Surrogate-model predictions for materials that may not exist (not simulated directly).

compound; theory; remark; Schottky barrier Φn [eV]
monolayer BiOCl in contact with NbS2; ML-r2SCAN+rVV10 with HSE06 band edges; this method failed a lab check; 1.6
monolayer InSe in contact with CoSi2(111); ML-r2SCAN+rVV10 with HSE06 band edges; this method failed a lab check; 0.7
monolayer WSi2N4 in contact with Ni(111); ML-r2SCAN+rVV10 with HSE06 band edges; this method failed a lab check; 0.8
monolayer Bi2Te3 in contact with Pt(100); ML-r2SCAN+rVV10 with HSE06 band edges; this method failed a lab check; -0.4